Throughout this document, values are a machine-learned model's estimates of what the named functional would produce, not calculations or measurements. Some random noise has been added.

Surrogate r²SCAN puts the bulk-to-interface transfer energy (dopant energy at the best interface site minus that in the semiconductor) for Fe at an interstitial site at the interface of NbPtSi on Ge(100) (remark: an idealized interface) at about -2.6 eV.
Our surrogate HSE estimate of the complex binding energy (> 0 is attractive) for neutral defects for Hf on Cd's site next to interstitial Cr in zinc-blende CdTe (F-43m) is about 1.5 eV.
What does surrogate r²SCAN give for the work of separation (relaxed separated slabs minus the joined interface, per unit area, with the impurity on its preferred side) of the Sr(001)/Zr-ended ZrB$_{2}$(0001) interface with B at an areal density of 4.8 nm^-2 (remark: not checked against measurements)? about 2.2 J m-2.
For the binding energy (positive if they attract) (between neutral defects) of oxygen in an interstitial position complexed with palladium in an interstitial position in zinc blende Si₀.₅Ge₀.₅ (F-43m, cubic, ordered arrangement of the alloy atoms), surrogate HSE yields 0.6 eV.
For the C_As-S_As complex in aluminum arsenide, the surrogate HSE binding energy (positive if they attract) (between neutral defects) is 1.91 eV.
Method: surrogate r²SCAN; property: solute segregation energy (energy with the dopant at its preferred interface site less that with it in the semiconductor); structure: Na at an interstitial site where Sc (hcp) meets SiGe(100) (remark: an idealized interface); value: -1.62 eV.
Within the surrogate r²SCAN approximation, the dopant segregation energy (best interface site relative to the semiconductor interior, negative if the interface is preferred) for the Ta_i defect at an interface site in the NiGe/Si(111) stack (remark: an idealized interface) takes the value -2.58 eV.
Density functional theory with surrogate HSE puts the pairing energy for neutral pair from neutral constituents (positive means attraction) for the rhenium–sulfur complex (Re_Si–S_Si) in zinc-blende SiGe (ordered arrangement of the alloy atoms) at 1.8 eV.
For Br on S's site next to interstitial Cu in 2H-WS2 (P63/mmc), surrogate HSE gives the E_bind (isolated defects minus complex) for neutral defects as 0.4 eV.
The predicted impurity-modified work of separation for IrO$_{2}$(110) covered first with an amount of H equivalent to 0.60 ML and then with RuAl(110) (remark: this method has passed no lab check, and failed one on pairs that react), using surrogate r2SCAN+rVV10, is about 1.5 J m-2.
Evaluating the relaxed separation work (lower of the values for leaving the impurity on the film or on the substrate) for TiO2-ended BaTiO$_{3}$(001) coated with Ni(001), with B at a dose of 1.3e15 cm^-2 at the boundary (remark: not checked against measurements) with surrogate r²SCAN gives about 2.25 J m-2.
For an interstitial Zn atom bound to a vacancy decorated with one Bi on adjacent substitutional sites in diamond-cubic germanium (Fd$\bar{3}$m) (remark: all defects neutral), surrogate HSE gives the interstitial-to-cluster binding energy as 3.6 eV.
As for a fluorine–nickel defect pair (F_Si–Ni_Ge) in zinc-blende SiGe (F-43m, cubic, ordered mixed crystal), the complex binding energy (neutral pair from neutral constituents, > 0 is attractive) with surrogate HSE comes out at 1.5 eV.
The table lists the surrogate HSE binding energy (positive if they attract) (between neutral defects) for a Ti-vacancy complex in germanium (Ge) as about 1.80 eV.
